Values estimated by a neural network for possibly hypothetical materials (not first-principles results).

InGaTeS6 (space group P-31c), at 300 K
functional: ML-r2SCAN meta-GGA
phonon thermal conductivity parallel to c: 1.95 W/(m·K)

Mg2HgF6 (space group P42/mnm), at 300 K
functional: ML-r2SCAN meta-GGA
phonon thermal conductivity parallel to c: 4.3 W/(m·K)

SrCdSbF (space group P4/nmm), at 300 K
functional: ML-r2SCAN meta-GGA
phonon thermal conductivity parallel to c: 1.15 W/(m·K)

Rb8Na3LiAl4O12 (space group R3), at 300 K
functional: ML-r2SCAN meta-GGA
phonon thermal conductivity parallel to c: 0.99 W/(m·K)

NaAgF4 (space group I4/mcm), at 300 K
functional: ML-r2SCAN meta-GGA
phonon thermal conductivity parallel to c: 1.90 W/(m·K)

Sr2TiSn2O8 (space group C2/m), at 300 K
functional: ML-r2SCAN meta-GGA
phonon thermal conductivity parallel to c: 6.7 W/(m·K)

InSiTe3 (space group P-31m), at 300 K
functional: ML-r²SCAN+rVV10
phonon thermal conductivity parallel to c: 0.90 W/(m·K)

Ga2MnSiAs4 (space group I-42m), at 300 K
functional: ML-r2SCAN meta-GGA
phonon thermal conductivity parallel to c: 19.2 W/(m·K)

ordered Si1.5Ge1.5N4 (space group Pc), at 300 K
functional: ML-r2SCAN meta-GGA
phonon thermal conductivity parallel to c: 71 W/(m·K)

Cu2As2S7 (space group C2/c), at 300 K
functional: ML-r2SCAN meta-GGA
phonon thermal conductivity parallel to c: 0.94 W/(m·K)

Cu2MgGeTe2S2 (space group C2), at 300 K
functional: ML-r2SCAN meta-GGA
phonon thermal conductivity parallel to c: 4.8 W/(m·K)

MoO3 (space group Pnma), at 300 K
functional: ML-r2SCAN meta-GGA
phonon thermal conductivity parallel to c: 6.0 W/(m·K)

BaNa3Ti5Cr3O17 (space group P-1), at 300 K
functional: ML-r2SCAN meta-GGA
phonon thermal conductivity parallel to c: 3.37 W/(m·K)

Tl2Mn3(HAsO3)4 (space group R-3m), at 300 K
functional: ML-r²SCAN+U
phonon thermal conductivity parallel to c: 0.86 W/(m·K)

HfPt3O8 (space group P-1), at 300 K
functional: ML-r2SCAN meta-GGA
phonon thermal conductivity parallel to c: 26.3 W/(m·K)

BaMnTeO6 (space group Pc), at 300 K
functional: ML-r²SCAN+U
phonon thermal conductivity parallel to c: 4.0 W/(m·K)